# Properties predicted by machine learning for materials that may not exist

CuPSe2 (Cc, No. 9); ML-r2SCAN+rVV10; gap slope with pressure -35 meV/GPa
MnTi4GeO12 (Cmmm); ML-r2SCAN+U; gap slope with pressure 18 meV/GPa
LaBS3 (Pbam, No. 55); ML-r2SCAN; gap slope with pressure -21 meV/GPa
C7H5BrClNO2 (P1, No. 1); ML-r2SCAN; gap slope with pressure -100 meV/GPa
KVO6HP (C2/m, No. 12); ML-r2SCAN; gap slope with pressure 20 meV/GPa
Na4GeO4 (P-1, No. 2); ML-r2SCAN; gap slope with pressure 62 meV/GPa
MoScLaO6 (Cm, No. 8); ML-r2SCAN; gap slope with pressure -8 meV/GPa
Zn3NbMg3Sr5N9 (C2/c, No. 15); ML-r2SCAN; gap slope with pressure 33 meV/GPa